Machine-learning estimates, not calculations

Imm2 Cu2GeTe3(101) on Fd-3m LuRh2(100) | estimated r2SCAN+rVV10 | separation work: 2.92 J/m^2
R-3c Ga2O3(0001) on Fm-3m Cs2TeBr6(111) | estimated r2SCAN+rVV10 | separation work: 0.38 J/m^2
I4/mmm Dy2O2Te(103) on Fd-3m MgAl2O4(110) | estimated r2SCAN+rVV10 | separation work: 1.42 J/m^2
Im-3m Nb(111) on Pm-3n Nb3Au(111) | estimated r2SCAN+rVV10 | separation work: 4.18 J/m^2
SrAg5(0001)/hexagonal NbN(10-11) stack | estimated r2SCAN+rVV10 | separation work: 2.36 J/m^2
Au(001) on PdSi(111) (MnP structure) | estimated r2SCAN+rVV10 (remark: this method has passed no lab check, and failed one on pairs that react) | ideal work of separation (W_sep): 2.41 J/m^2
Tc(10-10)/TiN(100) stack | estimated r2SCAN+rVV10 | separation work: 2.74 J/m^2
Hf2Ge(112)/Nb2AlC(0001) stack | estimated r2SCAN+rVV10 | separation work: 4.4 J/m^2